Rough figures, taken from calculations and perturbed at random

HfO2 (Pca21), C on O's site next to C on O's site / approximate HSE06 (remark: a level of C_O–C_O may be missing) / trap level Et − Ev (+1/0) 3.1 eV